Calculated results with some random noise added

crystal & space group & system & functional & remark & result \\
\hline
beta-gallium oxide & - & Zr–vacancy complex (Zr$_{Ga}$–V$_{O}$) & approximate hybrid DFT (HSE06) & - & complex binding energy for Zr$_{Ga}^{+1}$ + V$_{O}^{0}$ ⇌ (Zr$_{Ga}$–V$_{O}$)$^{+1}$ (> 0 is attractive) -0.08 eV \\
β-Si3N4 & P63/m & C on Si's site next to interstitial O & approximate hybrid DFT (HSE06) & some electrons of C_Si–O_i(-6) may be the host's own; C_Si–O_i(-6) may not be converged; C_Si–O_i can rearrange into a lower defect; C_Si(-4) can rearrange into a lower defect; some electrons of C_Si(-4) may be the host's own; C_Si(-4) may not be converged; the host may rearrange around O_i(-2) & complex binding energy for C$_{Si}^{-4}$ + O$_{i}^{-2}$ ⇌ (C$_{Si}$–O$_{i}$)$^{-6}$ (> 0 is attractive) -1.87 eV \\
HfO2 & Pca21 & C on O's site next to Y on Hf's site & approximate hybrid DFT (HSE06) & - & complex binding energy for C$_{O}^{-1}$ + Y$_{Hf}^{-1}$ ⇌ (C$_{O}$–Y$_{Hf}$)$^{-2}$ (> 0 is attractive) 0.12 eV \\
quartz (silica) & P3$_{2}$21, No. 154 & F–Mg complex (F$_{O}$–Mg$_{Si}$) & approximate hybrid DFT (HSE06) & the host may rearrange around F_O–Mg_Si(+2); the host may rearrange around Mg_Si(+1); a lower state of Mg_Si(+1) may be missing & complex binding energy for p-type limit, E$_{F}$ = E$_{v}$ (> 0 is attractive) 1.61 eV \\
alpha-alumina & - & La–Zn complex (La$_{Al}$–Zn$_{Al}$) & approximate hybrid DFT (HSE06) & - & complex binding energy for La$_{Al}^{+1}$ + Zn$_{Al}^{0}$ ⇌ (La$_{Al}$–Zn$_{Al}$)$^{+1}$ (> 0 is attractive) 0.71 eV \\
monoclinic ZrO2 & P21/c & Ge on Zr's site next to interstitial F & approximate hybrid DFT (HSE06) & Ge_Zr–F_i(+2) can rearrange into a lower defect; Ge_Zr–F_i can rearrange into a lower defect; the host may rearrange around Ge_Zr–F_i(+2); F_i(+1) can rearrange into a lower defect; F_i can rearrange into a lower defect & complex binding energy for Ge$_{Zr}^{+1}$ + F$_{i}^{+1}$ ⇌ (Ge$_{Zr}$–F$_{i}$)$^{+2}$ (> 0 is attractive) 0.08 eV \\
cuprite (cuprous oxide) & - & Cl–Cl complex (Cl$_{O}$–Cl$_{O}$) & approximate hybrid DFT (HSE06) & - & complex binding energy for Cl$_{O}^{+1}$ + Cl$_{O}^{+1}$ ⇌ (Cl$_{O}$–Cl$_{O}$)$^{+2}$ (> 0 is attractive) 0.08 eV \\
IGZO & P2/m, No. 10 & F–F complex (F$_{O}$–F$_{O}$), ordered alloy phase & approximate hybrid DFT (HSE06) & - & complex binding energy for neutral defects (> 0 is attractive) -0.62 eV \\
zircon-type ZrSiO$_{4}$ & - & Al–F complex (Al$_{Si}$–F$_{O}$) & approximate hybrid DFT (HSE06) & - & complex binding energy for Al$_{Si}^{-1}$ + F$_{O}^{+1}$ ⇌ (Al$_{Si}$–F$_{O}$)$^{0}$ (> 0 is attractive) 0.97 eV \\
4H-SiC & P63mc & B on Si's site next to Be on Si's site & approximate hybrid DFT (HSE06) & - & complex binding energy for B$_{Si}^{0}$ + Be$_{Si}^{0}$ ⇌ (B$_{Si}$–Be$_{Si}$)$^{0}$ (> 0 is attractive) 0.5 eV \\
bixbyite In2O3 & Ia-3 & Mg on In's site next to Zn on In's site & approximate hybrid DFT (HSE06) & - & complex binding energy for Mg$_{In}^{0}$ + Zn$_{In}^{0}$ ⇌ (Mg$_{In}$–Zn$_{In}$)$^{0}$ (> 0 is attractive) 1.25 eV \\
aluminum nitride & - & C–Sc complex (C$_{N}$–Sc$_{Al}$) & approximate hybrid DFT (HSE06) & - & complex binding energy for neutral defects (> 0 is attractive) 0.86 eV \\
rutile tin dioxide & P4$_{2}$/mnm, No. 136 & Al–Nb complex (Al$_{Sn}$–Nb$_{Sn}$) & approximate hybrid DFT (HSE06) & - & complex binding energy for p-type limit, E$_{F}$ = E$_{v}$ (> 0 is attractive) -0.39 eV \\
zinc blende Si$_{0.5}$Ge$_{0.5}$ & F$\bar{4}$3m, No. 216 & B–H complex (B$_{Ge}$–H$_{i}$), ordered alloy phase & approximate hybrid DFT (HSE06) & - & complex binding energy for B$_{Ge}^{-1}$ + H$_{i}^{-1}$ ⇌ (B$_{Ge}$–H$_{i}$)$^{-2}$ (> 0 is attractive) -0.39 eV \\
hexagonal boron nitride & - & B–vacancy complex (B$_{N}$–V$_{N}$) & approximate hybrid DFT (HSE06) & - & complex binding energy for B$_{N}^{0}$ + V$_{N}^{+1}$ ⇌ (B$_{N}$–V$_{N}$)$^{+1}$ (> 0 is attractive) 0.52 eV \\
alpha-SnO & P4/nmm & N on O's site next to interstitial H & approximate hybrid DFT (HSE06) & - & complex binding energy for neutral defects (> 0 is attractive) 1.29 eV \\
anatase titanium dioxide & I4$_{1}$/amd, No. 141 & N–Y complex (N$_{O}$–Y$_{Ti}$) & approximate hybrid DFT (HSE06) & N_O–Y_Ti(+6) may not be converged; the host may rearrange around N_O–Y_Ti(+6); the host may rearrange around N_O(+7); N_O(+7) may not be converged; the host may rearrange around Y_Ti(+1) & complex binding energy for Fermi level at the host's own trapped hole's level (> 0 is attractive) -1 eV \\
zinc oxide & - & F–vacancy complex (F$_{O}$–V$_{O}$) & approximate hybrid DFT (HSE06) & - & complex binding energy for F$_{O}^{+1}$ + V$_{O}^{+2}$ ⇌ (F$_{O}$–V$_{O}$)$^{+3}$ (> 0 is attractive) -0.57 eV \\
silicon & - & As–vacancy pair (As$_{Si}$–V$_{Si}$) & approximate hybrid DFT (HSE06) & - & complex binding energy for p-type limit, E$_{F}$ = E$_{v}$ (> 0 is attractive) 0.58 eV \\
diamond (carbon) & - & S–S complex (S$_{C}$–S$_{C}$) & approximate hybrid DFT (HSE06) & - & complex binding energy for n-type limit, E$_{F}$ = E$_{c}$ (> 0 is attractive) 3.27 eV \\
gallium nitride & - & As–Ge complex (As$_{N}$–Ge$_{Ga}$) & approximate hybrid DFT (HSE06) & - & complex binding energy for neutral defects (> 0 is attractive) 0.24 eV \\
cubic yttrium oxide & Ia$\bar{3}$, No. 206 & Ge–N complex (Ge$_{Y}$–N$_{O}$) & approximate hybrid DFT (HSE06) & - & complex binding energy for E$_{F}$ = E$_{v}$ + E$_{g}$/2 (> 0 is attractive) 1.45 eV \\
sinoite (disilicon dinitride oxide) & - & B–F complex (B$_{Si}$–F$_{O}$) & approximate hybrid DFT (HSE06) & - & complex binding energy for B$_{Si}^{-1}$ + F$_{O}^{+1}$ ⇌ (B$_{Si}$–F$_{O}$)$^{0}$ (> 0 is attractive) 2.38 eV \\
cubic Sc2O3 & Ia-3 & vacancy of O next to interstitial H & approximate hybrid DFT (HSE06) & - & complex binding energy for V$_{O}^{0}$ + H$_{i}^{-1}$ ⇌ (V$_{O}$–H$_{i}$)$^{-1}$ (> 0 is attractive) 0.09 eV \\
rutile germanium dioxide & P4$_{2}$/mnm, No. 136 & As–Si complex (As$_{Ge}$–Si$_{Ge}$) & approximate hybrid DFT (HSE06) & - & complex binding energy for As$_{Ge}^{+1}$ + Si$_{Ge}^{0}$ ⇌ (As$_{Ge}$–Si$_{Ge}$)$^{+1}$ (> 0 is attractive) -0.22 eV \\
tetragonal strontium titanate & - & Al–Mg complex (Al$_{Ti}$–Mg$_{Ti}$) & approximate hybrid DFT (HSE06) & sensitive to the host's soft mode; the perfect host can distort, which the reference lacks & complex binding energy for n-type limit, E$_{F}$ = E$_{c}$ (> 0 is attractive) -0.51 eV \\
ZnTe & F-43m & interstitial H next to interstitial H & approximate hybrid DFT (HSE06) & - & complex binding energy for H$_{i}^{-1}$ + H$_{i}^{+1}$ ⇌ (H$_{i}$–H$_{i}$)$^{0}$ (> 0 is attractive) 3.29 eV \\
gallium antimonide & - & Be–Si complex (Be$_{Ga}$–Si$_{Sb}$) & approximate hybrid DFT (HSE06) & - & complex binding energy for Be$_{Ga}^{-1}$ + Si$_{Sb}^{-1}$ ⇌ (Be$_{Ga}$–Si$_{Sb}$)$^{-2}$ (> 0 is attractive) -0.56 eV \\
HfSiO4 & I41/amd & P on Si's site next to a vacancy of Hf & approximate hybrid DFT (HSE06) & the host may rearrange around P_Si–v_Hf(+2); P_Si–v_Hf can rearrange into a lower defect; the host may rearrange around v_Hf(+1) & complex binding energy for P$_{Si}^{+1}$ + V$_{Hf}^{+1}$ ⇌ (P$_{Si}$–V$_{Hf}$)$^{+2}$ (> 0 is attractive) 0.66 eV \\
ordered Hf$_{0.5}$Zr$_{0.5}$O$_{2}$ & Pc, No. 7 & Ga–vacancy complex (Ga$_{Hf}$–V$_{O}$), ordered alloy phase & approximate hybrid DFT (HSE06) & - & complex binding energy for Ga$_{Hf}^{-1}$ + V$_{O}^{-2}$ ⇌ (Ga$_{Hf}$–V$_{O}$)$^{-3}$ (> 0 is attractive) 1.16 eV \\
gallium phosphide & - & N–Te complex (N$_{P}$–Te$_{P}$) & approximate hybrid DFT (HSE06) & - & complex binding energy for N$_{P}^{0}$ + Te$_{P}^{+1}$ ⇌ (N$_{P}$–Te$_{P}$)$^{+1}$ (> 0 is attractive) -0.09 eV \\
A-lanthanum oxide & - & Y–Zr complex (Y$_{La}$–Zr$_{La}$) & approximate hybrid DFT (HSE06) & - & complex binding energy for Y$_{La}^{0}$ + Zr$_{La}^{+1}$ ⇌ (Y$_{La}$–Zr$_{La}$)$^{+1}$ (> 0 is attractive) 0 eV \\